Estimates, from a fitted model

For each compound: ML-estimated elastic stiffness constant C44 [gigapascals]; ML-estimated Debye temperature θ_D [K]
K₃Na₀.₁₆Rb₀.₈₄Cr₂O₈: 13 279
Ba₀.₇₅Ca₀.₂₅LiF₃: 42 411
Er₂RuAl₄Ge₂: 51 338
Fe₀.₆₃₀₇V₀.₀₂₆₃Co₀.₃₃₉Al₀.₀₀₄: 120 458
RbMnC₂Cl₅: 5.4 174
Co1.43Ni1.57O4: 71 448
Pt₀.₈₅Rh₀.₁₅: 90 251
LiNbS3: 22 311